Surrogate-model predictions for real and hypothetical materials (not calculations)

| Formula | Symmetry | System | Functional | Remark | Result |
|---|---|---|---|---|---|
| tetragonal HgTlO | P4/nmm | - | ML-r2SCAN+rVV10 | - | bulk modulus 30 GPa |
| monoclinic SrGeN$_{4}$ | P2$_{1}$/m | - | ML-r2SCAN+D4 | - | formation energy -0.3 eV per atom |
| hexagonal Zn | P6$_{3}$/mmc | dilute Co impurity | ML-r²SCAN | - | heat of solution from its element 0.5 eV |
| non-crystalline GaGeAsTe (atomic ratio Ga:Ge:As:Te = 8:9:47:36) | - | - | an ML model of a learned potential | - | density 5.1 g/cm³ |
| CuPd(110)/TiSi-terminated Ti$_{5}$Si$_{3}$(0001) interface | - | - | ML-r2SCAN+rVV10 | this method failed a lab check | work of separation 3.9 J/m² |
| crystalline Nb$_{3}$TaN$_{4}$ on top of a-HfO$_{2}$ | - | - | ML-r²SCAN | a learned potential made the glass | unrelaxed work of separation 1.9 J/m² |
| rhombohedral InYLi$_{7}$SbTe$_{4}$ | R$\bar{3}$m | - | ML-r²SCAN | - | formation energy -1.1 eV per atom |
| InAlP (In fraction 0.5625)/InGaP (In fraction 0.6875) heterostructure, (110) orientation, at the in-plane lattice constant of Si$_{0.75}$Ge$_{0.25}$ | - | - | ML-HSE06+SOC | this method failed a lab check | hole barrier from the first layer into the second -0.3 eV |